Ga2AlN3 (Imm2), Mg on Al's site by ML-DD-RSH-CAM (remark: further charges may be stable) => acceptor ionization energy (1-/0) 0.9 eV
Ag2BaSnS4 (I-42m), Ag vacancy by ML-DD-RSH-CAM (remark: further charges may be stable) => acceptor ionization energy (1-/0) 0.0 eV